Estimates, from a fitted model

Columns: ML-estimated phonon thermal conductivity [W/(m K)]; ML-estimated room-temperature thermal conductivity [W/(m K)]; ML-estimated volume per atom [Å³]; ML-estimated formation energy [eV/atom]; ML-estimated bulk modulus [GPa]
TaBMg is 24.1 42.8 13.74 -0.43 154
Ge2TeS is 1.20 1.02 24.0 -0.24 38.7
Ce3Ag4Sb4 is 1.26 1.10 25.2 -0.72 64
PbS0.8O0.2 is 1.39 1.40 25.0 -0.60 48.6
Yb0.4Eu1.6ZnSb2 is 0.68 1.04 29.1 -0.99 43.2
LaNi0.88Sb0.97P0.03 is 2.47 4.01 23.7 -0.96 80
ZrNi0.7Co0.3Sb is 5.8 10.2 18.20 -0.77 129
Ga0.96Si0.04PRh5 is 5.00 16.8 13.69 -0.51 223
Sr2BiTeBr5 is 0.57 0.424 34.4 -1.64 24.1
MnV1.85Sn0.15Se4 is 2.54 2.07 19.92 -0.88 63
Nb0.85CoSb0.99Bi0.01 is 4.47 7.9 17.72 -0.35 150
Al6PSe5 is 6.4 4.34 23.0 -0.88 39.6
Ce0.91Ru1.6Fe2.4Sb11.97 is 1.56 1.77 22.9 -0.27 92
Pt0.99Rh0.01As2 is 19.0 14.8 17.66 -0.61 214
Mg5Sb6In2 (#55) is 1.50 2.03 28.7 -0.31 40.4
Gd2GeAs is 4.30 3.86 24.7 -1.27 74
Pt3Pb2Se2 is 1.08 4.08 21.5 -0.35 77
GeAl3SbTe7 is 0.96 0.72 31.3 -0.41 25.2
SnBi7Au3 is 0.73 10.7 27.3 -0.03 61
CaSb2Pd2 is 1.54 29.7 22.0 -0.76 80
GeSO is 6.7 6.2 19.88 -1.16 25.3
AgSi2 is 3.48 10.7 18.11 0.09 87
CdAgSb is 0.75 13.5 23.0 -0.06 61
Y4CrBi2 is 2.31 1.36 27.3 -0.66 61
SiSbO3 is 4.38 4.21 15.31 -2.29 34.6
Al0.5In0.5CuTe2 is 4.28 2.97 28.2 -0.40 47.8
Sr3Zn2Cu6S10 is 1.58 0.88 19.60 -1.01 66
YbZn2S2 is 3.50 2.31 20.1 -1.32 66
LiSnSe2 (#164) is 1.23 7.7 22.6 -0.80 39.2
Y3Sb4Ag7 is 1.12 12.2 22.0 -0.52 73
GdBiS is 2.91 10.7 26.1 -1.52 62